Machine-learning estimates, not calculations

At the surrogate r2SCAN+rVV10 level, Rh(001) in contact with NaCl(110) (remark: this method failed a lab check: a work of adhesion's change between two substrates) shows an interfacial work of separation of 0.78 J/m².
At the surrogate r2SCAN+rVV10 level, IrSi(011) with a BaNbO<sub>3</sub>(100) overlayer shows an interfacial work of separation of 2.16 J/m².
At the surrogate r2SCAN+rVV10 level, NaMgF<sub>3</sub>(010) with a BeSe(110) overlayer shows an interfacial work of separation of 0.58 J/m².
According to surrogate r2SCAN+rVV10, Ta<sub>2</sub>C(0001) with an YSe(100) overlayer has an interfacial work of separation of 2.05 J/m².
According to surrogate r2SCAN+rVV10, Nb<sub>2</sub>O<sub>5</sub>(100) with a NbTe<sub>2</sub>(20-1) overlayer (remark: this method failed a lab check: work of separation) has an interfacial work of separation of 0.33 J/m².
According to surrogate r2SCAN+rVV10, Bi<sub>2</sub>Al<sub>4</sub>O<sub>9</sub>(010) with a hexagonal Si<sub>3</sub>N<sub>4</sub>(10-10) overlayer has an interfacial work of separation of 2.56 J/m².
At the surrogate r2SCAN+rVV10 level, P213 CoSi(100) on I-4 BAsO4(100) (remark: this method failed a lab check: work of separation) shows an interfacial work of separation of 0.6 J/m².
At the surrogate r2SCAN+rVV10 level, CuAu(101) in contact with LaPO<sub>4</sub>(010) (remark: this method failed a lab check: a work of adhesion's change between two substrates) shows an interfacial work of separation of 0.53 J/m².
At the surrogate r2SCAN+rVV10 level, Ir(100) with a SrNbO<sub>3</sub>(010) overlayer shows an interfacial work of separation of 3.27 J/m².
According to surrogate r2SCAN+rVV10, cubic HfO<sub>2</sub>(111) with a Hf<sub>2</sub>Ge(112) overlayer (remark: this method failed a lab check: work of separation) has an interfacial work of separation of 1.65 J/m².
At the surrogate r2SCAN+rVV10 level, Sr(001) in contact with NiGe(111) (remark: this method has passed no lab check, and failed one on pairs that react) shows an interfacial work of separation of 1.8 J/m².
At the surrogate r2SCAN+rVV10 level, P63/mmc Ti3SiC2(0001) on P63/mmc Nb2AlC(0001) shows an interfacial work of separation of 5.87 J/m².
At the surrogate r2SCAN+rVV10 level, Cu(111) in contact with 4H-structured SiC(10−10) (remark: this method failed its lab check) shows an interfacial work of separation of 2.86 J/m².
According to surrogate r2SCAN+rVV10, Mo(110) in contact with SnO(001) (remark: this method failed a lab check: a work of adhesion's change between two substrates) has an interfacial work of separation of 1.73 J/m².
According to surrogate r2SCAN+rVV10, Pnma CsPbBr3(010) on P-3m1 Pr2O2Se(01-11) has an interfacial work of separation of 0.55 J/m².
According to surrogate r2SCAN+rVV10, Cu(111) with a W<sub>2</sub>B(101) overlayer has an interfacial work of separation of 3.77 J/m².
According to surrogate r2SCAN+rVV10, AlAs(111)B with a Nb<sub>2</sub>AlC(0001) overlayer (remark: this method failed a lab check: work of separation) has an interfacial work of separation of 3.52 J/m².
At the surrogate r2SCAN+rVV10 level, RbYS<sub>2</sub>(0001) with a Pt<sub>2</sub>Si(101) overlayer (remark: this method failed a lab check: work of separation) shows an interfacial work of separation of 0.43 J/m².
According to surrogate r2SCAN+rVV10, FeSi(110) with a ScPtSb(110) overlayer has an interfacial work of separation of 3.23 J/m².
According to surrogate r2SCAN+rVV10, NiCl<sub>2</sub>(0001) with an InP(110) overlayer has an interfacial work of separation of 0.22 J/m².
At the surrogate r2SCAN+rVV10 level, TaO<sub>2</sub>(100) with a NiAl(110) overlayer shows an interfacial work of separation of 1.3 J/m².
According to surrogate r2SCAN+rVV10, SrCN<sub>2</sub>(01-12) with a trigonal Pr<sub>2</sub>O<sub>3</sub>(0001) overlayer has an interfacial work of separation of 0.93 J/m².
According to surrogate r2SCAN+rVV10, Fd-3m LaPt2(111) on C2/m NbSb2(10-1) has an interfacial work of separation of 2.21 J/m².
According to surrogate r2SCAN+rVV10, R-3m PdCoO2(01-12) on I-42m Cu2HgGeS4(110) (remark: this method failed a lab check: work of separation) has an interfacial work of separation of 0.86 J/m².
According to surrogate r2SCAN+rVV10, hexagonal C(0001) with a TiC(100) overlayer has an interfacial work of separation of 0.41 J/m².
According to surrogate r2SCAN+rVV10, Ta<sub>3</sub>B<sub>2</sub>(110) with a V<sub>3</sub>Ge(111) overlayer has an interfacial work of separation of 5.18 J/m².
At the surrogate r2SCAN+rVV10 level, Pm-3m MgAu(111) on P4/mmm CoPt(101) shows an interfacial work of separation of 2.65 J/m².
According to surrogate r2SCAN+rVV10, CaAg(010) with a MgAu(111) overlayer has an interfacial work of separation of 1.84 J/m².
According to surrogate r2SCAN+rVV10, TiGa<sub>3</sub>(101) with a fcc Co(110) overlayer has an interfacial work of separation of 4.19 J/m².
At the surrogate r2SCAN+rVV10 level, Cu<sub>3</sub>Au(111) in contact with NaTaO<sub>3</sub>(010) (remark: this method failed a lab check: a work of adhesion's change between two substrates) shows an interfacial work of separation of 0.61 J/m².
At the surrogate r2SCAN+rVV10 level, Ti<sub>6</sub>O(0001) with a Pt<sub>2</sub>B(10-10) overlayer shows an interfacial work of separation of 5.53 J/m².
At the surrogate r2SCAN+rVV10 level, ScPd<sub>3</sub>(100) with a Pd<sub>7</sub>Se<sub>2</sub>(001) overlayer shows an interfacial work of separation of 3.42 J/m².